ML-r2SCAN+rVV10 with HSE06 band edges gives the PbWO<sub>4</sub>(101)/Zn(0001) interface an E<sub>c</sub> − E<sub>F</sub> at the interface of 1.79 eV.
ML-r2SCAN+rVV10 with HSE06 band edges gives the YF<sub>3</sub>(001)/CoAl(110) interface an E<sub>c</sub> − E<sub>F</sub> at the interface of 3.98 eV.